Machine-learning estimates, not calculations

We ran ML-r²SCAN+rVV10 on Ti6O(0001) grown on GaP(111)A (remark: this method failed a lab check: work of separation) and found that its work of separation (WoS) is 3 J/m².

When NbPd3(001) grown on Cu2CdSnTe4(001) is calculated with ML-r²SCAN+rVV10 (remark: this method failed a lab check: work of separation), the work of separation (WoS) is 2.4 J/m².

We ran ML-r²SCAN+rVV10 on VB(010) grown on ZnGa2Te4(100) (remark: this method failed a lab check: work of separation) and found that its work of separation (WoS) is 2.3 J/m².

When TiN(100) grown on SrSn2As2(0001) is calculated with ML-r²SCAN+rVV10, the work of separation (WoS) is 0.6 J/m².